formula	functional	remark	static dielectric constant
amorphous Pb45Ti38Se17 oxide	ML-r2SCAN meta-GGA	a learned potential made the glass	21.6
amorphous Si54Li32Y14 oxide	ML-r2SCAN meta-GGA	a learned potential made the glass	7.20
amorphous SiO2-doped Al2O3 (7.7 mol% SiO2)	ML-r2SCAN meta-GGA	a learned potential made the glass	8.4
a-Ta2O5-TiO2-Nb2O5 (molar ratio 40.6:55.1:4.3)	ML-r2SCAN meta-GGA	a learned potential made the glass	22.7
a-SnO2-ZrO2-HfO2 (45 mol% ZrO2 and 5 mol% HfO2, balance SnO2)	ML-r2SCAN meta-GGA	a learned potential made the glass	17.9
amorphous WO3/Nb2O5-doped Al2O3 (11.3 mol% WO3 and 10.4 mol% Nb2O5)	ML-r2SCAN meta-GGA	a learned potential made the glass	10.2
amorphous Zn72Ga24In4 oxide	ML-r2SCAN meta-GGA	a learned potential made the glass	12.3
amorphous As45Te30Se25	ML-r2SCAN meta-GGA	a learned potential made the glass	17.7
a-Al2O3-Y2O3-ZrO2 (molar ratio 40.2:30.8:29.1)	ML-r2SCAN meta-GGA	a learned potential made the glass	14.9
a-HfO2-SiO2-La2O3-SrO (molar ratio 40.4:31.5:12.4:15.7)	ML-r2SCAN meta-GGA	a learned potential made the glass	14.4
amorphous La2O3-doped Ga2O3 (20 mol% La2O3)	ML-r2SCAN meta-GGA	a learned potential made the glass	13.9
amorphous GeO2-doped SrO (3 mol% GeO2)	ML-r2SCAN meta-GGA	a learned potential made the glass	13.7
a-Si51Se49	ML-r2SCAN meta-GGA	a learned potential made the glass	8.1
a-Al2O3-SiO2-ZrO2 (molar ratio 57.5:26.8:15.7)	ML-r2SCAN meta-GGA	a learned potential made the glass	8.9
a-BaO-TiO2 (molar ratio 52:48)	ML-r2SCAN meta-GGA	a learned potential made the glass	15.3
a-SiO2-La2O3-ZrO2 (molar ratio 78.3:8.7:13)	ML-r2SCAN meta-GGA	a learned potential made the glass	7.9
a-Al0.43Ta0.33Si0.24O0.86N0.73	ML-r2SCAN meta-GGA	a learned potential made the glass	12.9
a-Si0.71H0.29 (2.146 g/cc)	ML-r2SCAN meta-GGA	a learned potential made the glass	13.1
a-B56H22Fe13Si9 (2.345 g/cc)	ML-r2SCAN meta-GGA	a learned potential made the glass	15.9
amorphous Si50Te18Ga18Ti14 oxide	ML-r2SCAN meta-GGA	a learned potential made the glass	7.7
a-Zn43As27S17Se13	ML-r2SCAN meta-GGA	a learned potential made the glass	13.6
a-B2O3-MgO (molar ratio 46:54)	ML-r2SCAN meta-GGA	a learned potential made the glass	6.06
a-La36Mg32S32	ML-r2SCAN meta-GGA	a learned potential made the glass	19.8
amorphous Zr74Ni26 oxide	ML-r2SCAN meta-GGA	a learned potential made the glass	22.2